Estimated by a model fitted to DFT

P63/mmc CrSb(10-10) on Pm-3m NiAl(110) / estimated r2SCAN+rVV10 / W_sep 2.02 J m⁻²
fcc Co(100) on a cubic ThN(111) substrate / estimated r2SCAN+rVV10 / W_sep 4.16 J m⁻²
fcc Rh(100) on a CsCl-type ThTe(110) substrate / estimated r2SCAN+rVV10 / W_sep 3.97 J m⁻²
tetragonal Hf3Ge2(110) on a TiO2(101) (I4_1/amd) substrate / estimated r2SCAN+rVV10 (remark: this method failed a lab check: work of separation) / W_sep 2.46 J m⁻²
monoclinic TaS3(10-2) on a monoclinic Nb2Se3(10-1) substrate / estimated r2SCAN+rVV10 / W_sep 0.36 J m⁻²
cubic TiRu(111) on a hexagonal ScB2(10-11) substrate / estimated r2SCAN+rVV10 / W_sep 3.63 J m⁻²
film of Ce(001) on α-cristobalite-type SiO2(101) / estimated r2SCAN+rVV10 (remark: this method failed a lab check: a work of adhesion's change between two substrates) / W_sep 0.4 J m⁻²
CsCl-type TmTl(111) on a rhombohedral RbNdSe2(0001) substrate / estimated r2SCAN+rVV10 (remark: this method failed a lab check: work of separation) / W_sep 0.48 J m⁻²
P4/nmm ZrSiSe(001) on Fm-3m Cs2PbCl6(100) / estimated r2SCAN+rVV10 (remark: this method failed a lab check: work of separation) / W_sep 0.19 J m⁻²
film of Pt(111) on NiSi2(111) / estimated r2SCAN+rVV10 (remark: this method has passed no lab check, and failed one on pairs that react) / W_sep 4.11 J m⁻²
P6/mmm TiB2(10-11) on I-42d CdSnAs2(101) / estimated r2SCAN+rVV10 (remark: this method failed a lab check: work of separation) / W_sep 1.26 J m⁻²
Pm-3m ScPt3(110) on C2/m Sr2Ru3O10(10-1) / estimated r2SCAN+rVV10 / W_sep 3.69 J m⁻²